Machine-learning estimates, not calculations

Q: What does ML-predicted r²SCAN+rVV10 give for Fm-3m Ag(100) on Ia-3 Pr2O3(100) (remark: this method failed a lab check: work of separation)?
A: The work of separation is 0.91 J/m².

Q: What does ML-predicted r²SCAN+rVV10 give for Hf$_{3}$Si$_{2}$ (111)/α-W (110)?
A: The work of separation is 4.71 J/m².

Task: estimate the ML-predicted r²SCAN+rVV10 result for Ta$_{2}$Se (001)/HfC (100).
Answer: work of separation 0.91 J/m²

Task: estimate the ML-predicted r²SCAN+rVV10 result for C2/m Ga4GeO8(20-1) on Fm-3m KH(100).
Answer: work of separation 0.55 J/m²

Q: What does ML-predicted r²SCAN+rVV10 give for WSi$_{2}$ (001)/Ga (111)?
A: The work of separation is 2.13 J/m².

Task: estimate the ML-predicted r²SCAN+rVV10 result for LaSn$_{3}$ (111)/Ba$_{2}$HfS$_{4}$ (001) (remark: this method failed a lab check: work of separation).
Answer: work of separation 0.6 J/m²

Q: What does ML-predicted r²SCAN+rVV10 give for ZnGa$_{2}$O$_{4}$ (100)/PrOBr (001)?
A: The work of separation is 1.12 J/m².

Q: What does ML-predicted r²SCAN+rVV10 give for LaCd (100)/Gd$_{3}$BiO$_{3}$ (100) (remark: this method failed a lab check: work of separation)?
A: The work of separation is 2.04 J/m².